1. Al0.4375Ga0.5625As0.625P0.375/Al0.4375In0.5625P heterostructure on a (001) InP substrate: ML-HSE06+SOC (remark: this method failed a lab check) VBM of Al0.4375Ga0.5625As0.625P0.375 relative to In0.5625Al0.4375P 0.41 eV
2. Al0.9375Ga0.0625As0.625P0.375/In0.25Al0.75As0.5Sb0.5 heterostructure on a (001) GaAs substrate: ML-HSE06+SOC (remark: this method failed a lab check) VBM of Al0.9375Ga0.0625As0.625P0.375 relative to In0.25Al0.75As0.5Sb0.5 -1.10 eV
3. GaP0.0625As0.9375/Ge0.8125Si0.1875 heterostructure on a (001) In0.25Al0.75P substrate: ML-HSE06+SOC (remark: this method failed a lab check) VBM of GaAs0.9375P0.0625 relative to Si0.1875Ge0.8125 -0.46 eV
4. Al0.375Ga0.625As0.0625Sb0.9375/In0.125Al0.75Ga0.125Sb heterostructure on a (001) In0.25Al0.75Sb substrate: ML-HSE06+SOC (remark: this method failed a lab check) VBM of Al0.375Ga0.625As0.0625Sb0.9375 relative to In0.125Al0.75Ga0.125Sb 0.23 eV
5. In0.5Ga0.5As0.9375P0.0625/InP0.1875As0.8125 heterostructure on a (001) InP substrate: ML-HSE06+SOC (remark: this method failed a lab check) VBM of In0.5Ga0.5As0.9375P0.0625 relative to InAs0.8125P0.1875 -0.06 eV
6. Ga0.6875In0.3125As/Al0.0625Ga0.9375As0.5625Sb0.4375 heterostructure on a (001) In0.5Al0.5P substrate: ML-HSE06+SOC (remark: this method failed a lab check) VBM of In0.3125Ga0.6875As relative to Al0.0625Ga0.9375As0.5625Sb0.4375 -0.43 eV
7. GaSb0.9375As0.0625/MgS0.8125Se0.125Te0.0625 heterostructure on a (110) GaAs substrate: ML-HSE06+SOC (remark: this method failed a lab check) VBM of GaAs0.0625Sb0.9375 relative to MgS0.8125Se0.125Te0.0625 2.54 eV
8. In0.0625Al0.625Ga0.3125As/Ga0.6875In0.3125As heterostructure on a (001) In0.75Al0.25As substrate: ML-HSE06+SOC (remark: this method failed a lab check) VBM of In0.0625Al0.625Ga0.3125As relative to In0.3125Ga0.6875As -0.25 eV
9. InAs/CdS heterostructure on a (001) InP substrate: ML-HSE06+SOC (remark: this method failed a lab check) VBM of InAs relative to CdS 1.48 eV
10. InP0.5625As0.4375/Al0.3125In0.6875As heterostructure on a (001) GaSb substrate: ML-HSE06+SOC (remark: this method failed a lab check) VBM of InAs0.4375P0.5625 relative to In0.6875Al0.3125As -0.07 eV
11. InP/In0.8125Al0.1875P0.6875Sb0.3125 heterostructure on a (110) InP substrate: ML-HSE06+SOC (remark: this method failed a lab check) VBM of InP relative to In0.8125Al0.1875P0.6875Sb0.3125 -0.62 eV
12. Al0.8125Ga0.1875As0.9375P0.0625/Al0.4375In0.5625P heterostructure on a (110) InAs0.0625P0.9375 substrate: ML-HSE06+SOC (remark: this method failed a lab check) VBM of Al0.8125Ga0.1875As0.9375P0.0625 relative to In0.5625Al0.4375P 0.26 eV
13. AlSb0.9375P0.0625/GaSb0.5As0.5 heterostructure on a (001) GaSb substrate: ML-HSE06+SOC (remark: this method failed a lab check) VBM of AlP0.0625Sb0.9375 relative to GaAs0.5Sb0.5 -0.37 eV
14. In0.375Ga0.625As0.8125Sb0.1875/In0.625Al0.375As0.4375P0.5625 heterostructure on a (001) GaSb substrate: ML-HSE06+SOC (remark: this method failed a lab check) VBM of In0.375Ga0.625As0.8125Sb0.1875 relative to In0.625Al0.375As0.4375P0.5625 0.48 eV
15. Si0.65625Ge0.21875Sn0.125/Ge heterostructure on a (001) GaAs0.3125Sb0.6875 substrate: ML-HSE06+SOC (remark: this method failed a lab check) VBM of Si0.65625Ge0.21875Sn0.125 relative to Ge -0.31 eV
16. Ga0.6875Al0.3125N/Al0.8125In0.1875N heterostructure on a (0001) ZnO substrate: ML-HSE06+SOC (remark: this method failed a lab check) VBM of Al0.3125Ga0.6875N relative to In0.1875Al0.8125N 0.15 eV
17. Al0.75Ga0.25As0.375Sb0.625/In0.125Al0.875As on InAs(110): ML-HSE06+SOC (remark: this method failed a lab check) VBM of Al0.75Ga0.25As0.375Sb0.625 relative to In0.125Al0.875As 0.40 eV
18. GaAs/Al0.5Ga0.5As0.125P0.875 heterostructure on a (001) GaP substrate: ML-HSE06+SOC (remark: this method failed a lab check) VBM of GaAs relative to Al0.5Ga0.5As0.125P0.875 0.91 eV
19. In0.875Ga0.125As/In0.625Al0.375P on InP(001): ML-HSE06+SOC (remark: this method failed a lab check) VBM of In0.875Ga0.125As relative to In0.625Al0.375P 0.60 eV
20. Zn0.375Mg0.625S0.1875Te0.8125/CdS0.25Se0.6875Te0.0625 heterostructure on a (001) CdSe0.6875Te0.3125 substrate: ML-HSE06+SOC (remark: this method failed a lab check) VBM of Zn0.375Mg0.625S0.1875Te0.8125 relative to CdS0.25Se0.6875Te0.0625 0.24 eV
21. Al0.1875In0.8125As/In0.0625Ga0.9375As0.3125Sb0.6875 heterostructure on a (001) GaSb substrate: ML-HSE06+SOC (remark: this method failed a lab check) VBM of In0.8125Al0.1875As relative to In0.0625Ga0.9375As0.3125Sb0.6875 -0.55 eV
22. Ge0.90625Sn0.09375/In0.1875Ga0.8125As0.6875Sb0.3125 on Si0.5Ge0.5(001): ML-HSE06+SOC (remark: this method failed a lab check) VBM of Ge0.90625Sn0.09375 relative to In0.1875Ga0.8125As0.6875Sb0.3125 0.26 eV
23. Cd0.9375Mg0.0625Se0.25Te0.75/MgTe heterostructure on a (110) Hg0.4375Mg0.5625Te substrate: ML-HSE06+SOC (remark: this method failed a lab check) VBM of Cd0.9375Mg0.0625Se0.25Te0.75 relative to MgTe 0.54 eV
24. In0.625Ga0.375As/Al0.25Ga0.75As0.1875P0.5625Sb0.25 on In0.5Al0.5As(001): ML-HSE06+SOC (remark: this method failed a lab check) VBM of In0.625Ga0.375As relative to Al0.25Ga0.75As0.1875P0.5625Sb0.25 -0.07 eV
25. CdTe/Mg0.125Cd0.875Te heterostructure on a (001) Cd0.8125Mg0.1875Te substrate: ML-HSE06+SOC (remark: this method failed a lab check) VBM of CdTe relative to Cd0.875Mg0.125Te 0.08 eV
26. Al0.9375Ga0.0625As0.375Sb0.625/AlSb heterostructure on a (110) InP substrate: ML-HSE06+SOC (remark: this method failed a lab check) VBM of Al0.9375Ga0.0625As0.375Sb0.625 relative to AlSb -0.33 eV
27. InAs0.125P0.875/Al0.0625Ga0.9375Sb on In0.625Ga0.375P(001): ML-HSE06+SOC (remark: this method failed a lab check) VBM of InAs0.125P0.875 relative to Al0.0625Ga0.9375Sb -1.24 eV
28. GaAs/Al0.75Ga0.25As0.8125P0.1875 on In0.3Ga0.7As(001): ML-HSE06+SOC (remark: this method failed a lab check) VBM of GaAs relative to Al0.75Ga0.25As0.8125P0.1875 0.47 eV
29. GaP0.5Sb0.5/Si0.09375Ge0.90625 on GaAs(001): ML-HSE06+SOC (remark: this method failed a lab check) VBM of GaP0.5Sb0.5 relative to Si0.09375Ge0.90625 -0.13 eV
30. In0.625Ga0.375As0.0625P0.9375/AlAs heterostructure on a (001) GaAs0.375Sb0.625 substrate: ML-HSE06+SOC (remark: this method failed a lab check) VBM of In0.625Ga0.375As0.0625P0.9375 relative to AlAs 0.12 eV
31. In0.25Al0.1875Ga0.5625As/GaP0.4375As0.5625 heterostructure on a (001) GaAs substrate: ML-HSE06+SOC (remark: this method failed a lab check) VBM of In0.25Al0.1875Ga0.5625As relative to GaAs0.5625P0.4375 0.12 eV
32. In0.25Ga0.75As/Hg0.0625Mg0.9375S on GaAs(110): ML-HSE06+SOC (remark: this method failed a lab check) VBM of In0.25Ga0.75As relative to Hg0.0625Mg0.9375S 2.38 eV